Properties predicted by machine learning for real and hypothetical materials (not first-principles results):

ML-r2SCAN+rVV10 run on ILa5Sb4 (Immm, orthorhombic) finished: reflectance at 550 nm = 35.0 %
ML-r²SCAN run on Cu7GaBi2 intermetallic (I4/mmm, tetragonal) finished: reflectance at 550 nm = 64.1 %
ML-r²SCAN run on Sc5Ni2Ru (I4/mcm) finished: reflectance at 550 nm = 52.6 %
ML-r²SCAN run on Ti3Pt7Cu4 intermetallic (Cmmm, orthorhombic) finished: reflectance at 550 nm = 59.2 %